Output of a DFT surrogate for possibly hypothetical materials (not first-principles results).

[ML-r2SCAN] NaBa3SbO6 (R-3c), (11-20) surface: ionization energy = 3.52 eV
[ML-r2SCAN] SrLaPt2P2 (P-3m1): bulk resistivity at room temperature = 27.1 μΩ·cm
[ML-r²SCAN with hybrid band edges] amorphous Tm₀.₉Hf₀.₁O₁.₅₅ deposited on GaN (remark: a learned potential made the glass; this method failed a lab check; 4f levels left out): conduction band offset (barrier for electrons) = 1.43 eV
[ML-r²SCAN+rVV10] tetragonal In₃Te (I4̄): incompressibility = 32.3 GPa
[ML-r²SCAN with hybrid band edges] amorphous Nb₂O₅ deposited on Si (remark: a learned potential made the glass; this method failed a lab check): conduction band offset (barrier for electrons) = 0.17 eV
[ML-r2SCAN] RbHCeO3 (Cmcm): shear modulus μ = 23.3 GPa
[ML-HSE06] cubic Cs₄HC₃ (Pm3̄m): estimated E_gap = 1.53 eV
[ML-HSE06] orthorhombic HgAg₂GeO₂Se₂ (Fmm2): estimated E_gap = 0.34 eV
[ML-r²SCAN with HSE06 band edges] trigonal Ca₂Na₁₄O₉ (P3̄), F dopant on an O site (F(O)), at the defect's most favorable μ limit (remark: further charges may be stable): energy of defect formation with the Fermi level at the gap centre = -0.59 eV
[ML-r²SCAN+rVV10 with HSE06 band edges] MgMoN₂(101̄2) contacted by W₂C(010) (remark: this method failed a lab check): Schottky barrier Φn = 1.14 eV
[ML-HSE06] SnS2 (Pnma), Se on S's site (remark: further charges may be stable): ε(0/−) − Ev = 2.32 eV
[ML-r2SCAN] monoclinic Rh₃Co (C2/m), (111) surface plane: electron work function = 4.87 eV
[ML-r²SCAN+rVV10] 9R Cu, isolated Zn solute atom: impurity solution energy relative to its pure element = -0.18 eV
[ML-r²SCAN and HSE06] triclinic TaGdO₄ (P1̄): ε(0) = 19.8
[ML-HSE06] orthorhombic MoWS₄ (Cmm2), Cu dopant on a W site (Cu(W)) (remark: further charges may be stable): ε(0/−) − Ev = 0.42 eV
[ML-r²SCAN+rVV10] cubic ZnS(110) with a TiSi(110) overlayer (remark: this method failed a lab check): W_sep = 1.13 J m-2
[an ML model of the study of a defect (r²SCAN+rVV10, against HSE06's band edges)] anti-bixbyite Mg₃N₂, Pt dopant on a N site (Pt(N)) (remark: further charges may be stable): energy of formation of the defect with the Fermi energy at the gap centre, in the growth limit that favours it = 3.04 eV
[ML-HSE06] monoclinic Zn₂Si₂AsP₃ (C2), Rh dopant on a Zn site (Rh(Zn)) (remark: further charges may be stable): ε(+/0) − Ev = 0.50 eV
[ML-r²SCAN+rVV10] Si21H12OSe2 (Pm-3m): mh = 0.93 m_0
[ML-r2SCAN] amorphous HfO₂ covered by Os₃Sn (remark: a learned potential made the glass): unrelaxed Wad = 0.55 J m-2
[ML-r2SCAN] tetragonal Ga₂MnTi₂ (P4/mbm): estimated E_gap = 0.00 eV
[ML-HSE06] rhombohedral Nb₇TaLi₈O₂₄ (R3), H in an interstitial position (Hᵢ) (remark: further charges may be stable): ε(+/0) − Ev = 4.37 eV
[ML-r2SCAN] tetragonal Pb₃Sb₂O₈ (P4₁): shear modulus μ = 38.9 GPa
[ML-r²SCAN+rVV10] Fm-3m Pt(111) on F-43m BeS(110), fit 2 (remark: this method failed a lab check): W_sep = 1.37 J m-2